# A fitted model's guesses for possibly hypothetical materials (not calculations)

We ran ML-DFT-r2SCAN on BaSc2Cl8 (C2, no. 5) and found that its electronic polarizability is 30 Å³ per formula unit.